Surrogate-model predictions

crystal  functional  remark  work of separation [J/m²]
Im-3m Cr(110) on P-1 Mg2V2O7(010)  ML-predicted r2SCAN+rVV10  this method failed a lab check: work of separation  2.46
Ti5Se4(110) [I4/m]/MgTe2(100) [Pa-3] interface  ML-predicted r2SCAN+rVV10  this method failed a lab check: work of separation  0.47
Nb(110) [Im-3m]/Cr(111) [Im-3m] interface  ML-predicted r2SCAN+rVV10  -  3.64
Cmcm ScGe2(010) on I4/mmm La2BiO2(103)  ML-predicted r2SCAN+rVV10  -  1.43